Surrogate-model predictions for possibly hypothetical materials (not first-principles results)

cubic BaNbO3(100)/cubic SrZrO3(100) by ML-r2SCAN+rVV10 (remark: this method failed a lab check) => interfacial work of separation 3.0 J/m^2
cubic YB6(110)/L12 ScRh3(111) by ML-r2SCAN+rVV10 (remark: this method failed a lab check) => interfacial work of separation 4.2 J/m^2
P63/mmc Ti3SiC2(0001) on Fddd RuGa2(001) by ML-r2SCAN+rVV10 (remark: this method failed a lab check) => interfacial work of separation 4.5 J/m^2
Ia-3 La2O3(110) on Pm-3m NiAl(110) by ML-r2SCAN+rVV10 (remark: this method failed a lab check) => interfacial work of separation 1.4 J/m^2
hexagonal MoS2(0001)/quartz-type AlAsO4(01-12) by ML-r2SCAN+rVV10 (remark: this method failed a lab check) => interfacial work of separation 0.3 J/m^2
cubic HfRu(100)/cubic LaN(100) by ML-r2SCAN+rVV10 (remark: this method failed a lab check) => interfacial work of separation 2.8 J/m^2
Fm-3m PbS(111) on P-3m1 Sc2C(10-10), fit 3 by ML-r2SCAN+rVV10 (remark: this method failed a lab check) => interfacial work of separation 2.4 J/m^2
face-centered cubic Pd(111)/orthorhombic BaNb2O6(001) by ML-r2SCAN+rVV10 (remark: this method failed a lab check) => interfacial work of separation 1.1 J/m^2
cubic NaBr(100)/NaCl-type TbAs(100) by ML-r2SCAN+rVV10 (remark: this method failed a lab check) => interfacial work of separation 0.5 J/m^2
α-Ta(110)/tetragonal Sr4As2O(001) by ML-r2SCAN+rVV10 (remark: this method failed a lab check) => interfacial work of separation 1.4 J/m^2
cubic PtAl(100)/hexagonal Pt2B(0001), coincidence cell 3 by ML-r2SCAN+rVV10 (remark: this method failed a lab check) => interfacial work of separation 3.4 J/m^2
tetragonal Cu2ZnGeSe4(001)/hexagonal BeO(11-20) by ML-r2SCAN+rVV10 (remark: this method failed a lab check) => interfacial work of separation 0.4 J/m^2
Fm-3m NiSi2(110) on Pm-3m PdCu3(100) by ML-r2SCAN+rVV10 (remark: this method failed a lab check) => interfacial work of separation 3.3 J/m^2
P4/nmm TaMoN(001) on P42/mnm TaO2(100) by ML-r2SCAN+rVV10 (remark: this method failed a lab check) => interfacial work of separation 1.8 J/m^2
cubic TiW(100) [bcc (100)]/tetragonal InGaAs2(001) [zincblende (100)], coincidence cell 2 by ML-r2SCAN+rVV10 (remark: this method failed a lab check) => interfacial work of separation 3.0 J/m^2
rutile-type CoF2(110)/orthorhombic inverse perovskite Sr3SiO(100) by ML-r2SCAN+rVV10 (remark: this method failed a lab check) => interfacial work of separation 1.6 J/m^2